Learned estimates of DFT results for materials that may not exist (not first-principles results)

According to ML-r2SCAN shifted to the HSE06 gap, Ac4FeCuSe4S4 (F-43m) has an onset of direct absorption at 10 per μm of 2.29 eV.
At the ML-r2SCAN shifted to the HSE06 gap level, BiHf2P3S12 (Pm) shows an onset of direct absorption at 10 per μm of 3.27 eV.
According to ML-r2SCAN+rVV10 shifted to the HSE06 gap, Pd2CaSe3 (P41212) has an onset of direct absorption at 10 per μm of 1.90 eV.
According to ML-r2SCAN+U shifted to the HSE06 gap, Bi2USrO7 (P4/mbm) has an onset of direct absorption at 10 per μm of 4.16 eV.
At the ML-r2SCAN shifted to the HSE06 gap level, TaK2F6 (P21) shows an onset of direct absorption at 10 per μm of 6.24 eV.
According to ML-r2SCAN shifted to the HSE06 gap, BaPAsO6 (P312) has an onset of direct absorption at 10 per μm of 6.84 eV.
At the ML-r2SCAN+rVV10 shifted to the HSE06 gap level, RuPbCs2S4 (P2/m) shows an onset of direct absorption at 10 per μm of 1.73 eV.
At the ML-r2SCAN+rVV10 shifted to the HSE06 gap level, antimony pentachloride (SbCl5) (P-1) shows an onset of direct absorption at 10 per μm of 3.73 eV.